# Learned estimates of DFT results for known or invented materials

Task: estimate the ML-HSE06 hybrid DFT result for N on O's site in Sn7GeO16 (Immm) (remark: further charges may be stable).
Answer: (0/-1) thermodynamic transition level above the valence band edge 2.38 eV

Task: estimate the ML-HSE06 hybrid DFT result for a P vacancy (V_P) in In3AsP2 (Cc) (remark: further charges may be stable).
Answer: (0/-1) thermodynamic transition level above the valence band edge 0.94 eV

Q: What does ML-r2SCAN+rVV10 with HSE06 band edges give for substitutional F on the S site (F_S) in AuTaS3 (Pnma) (remark: further charges may be stable)?
A: The (0/-1) thermodynamic transition level above the valence band edge is 0.92 eV.

Q: What does ML-r2SCAN with HSE06 band edges give for substitutional Mg on the Ga site (Mg_Ga) in Lu5GaS9 (P-1) (remark: further charges may be stable)?
A: The (0/-1) thermodynamic transition level above the valence band edge is 0.56 eV.

Q: What does ML-r2SCAN with HSE06 band edges give for substitutional N on the S site (N_S) in stannite Cu2MgSnS4 (remark: further charges may be stable)?
A: The (0/-1) thermodynamic transition level above the valence band edge is 0.60 eV.

Task: estimate the ML-HSE06 hybrid DFT result for a native Ge interstitial (Ge_i) in Si4Ge (P4/n) (remark: further charges may be stable).
Answer: (0/-1) thermodynamic transition level above the valence band edge 1.03 eV

Task: estimate the ML-HSE06 hybrid DFT result for substitutional O on the As site (O_As) in ZnGa2SiAs4 (I-42m) (remark: further charges may be stable).
Answer: (0/-1) thermodynamic transition level above the valence band edge 0.98 eV

Task: estimate the ML-DD-RSH-CAM result for substitutional Sb on the Te site (Sb_Te) in Ag2TeO3 (P21/c) (remark: further charges may be stable).
Answer: (0/-1) thermodynamic transition level above the valence band edge 1.21 eV

Q: What does ML-HSE06 hybrid DFT give for substitutional S on the Br site (S_Br) in Be2ZnBr6 (Pnnm) (remark: further charges may be stable)?
A: The (0/-1) thermodynamic transition level above the valence band edge is 1.91 eV.

Q: What does ML-r2SCAN with HSE06 band edges give for Mo on Pt's site in PtF4 (Fdd2) (remark: further charges may be stable)?
A: The (0/-1) thermodynamic transition level above the valence band edge is 3.31 eV.

Task: estimate the ML-r2SCAN with HSE06 band edges result for substitutional O on the P site (O_P) in GaP (P63mc) (remark: further charges may be stable).
Answer: (0/-1) thermodynamic transition level above the valence band edge 1.36 eV

Task: estimate the ML-HSE06 hybrid DFT result for substitutional Y on the P site (Y_P) in Sr3In2P4 (Pnnm) (remark: further charges may be stable).
Answer: (0/-1) thermodynamic transition level above the valence band edge 0.93 eV

Q: What does ML-DD-RSH-CAM give for an O vacancy (V_O) in Y2Si2O7 (P-1) (remark: further charges may be stable)?
A: The (0/-1) thermodynamic transition level above the valence band edge is 7.70 eV.

Q: What does ML-HSE06 hybrid DFT give for Fe on Sn's site in RbSn2(PO4)3 (R-3) (remark: further charges may be stable)?
A: The (0/-1) thermodynamic transition level above the valence band edge is 1.29 eV.

Task: estimate the ML-HSE06 hybrid DFT result for substitutional Pr on the Cd site (Pr_Cd) in Ag2CdSnSeS3 (Cm) (remark: further charges may be stable; 4f levels left out).
Answer: (0/-1) thermodynamic transition level above the valence band edge 1.31 eV

Task: estimate the ML-r2SCAN with HSE06 band edges result for P on the Mn site (P_Mn) in MnW(PO4)2 (P21/m) (remark: further charges may be stable).
Answer: (0/-1) thermodynamic transition level above the valence band edge 2.32 eV